Estimates from a network trained on simulations for possibly hypothetical materials (not first-principles results)

Ba2 Li2 S5 Th1 in C2/m; ML-r2SCAN+rVV10; hole effective mass mh*: 1.5 m_e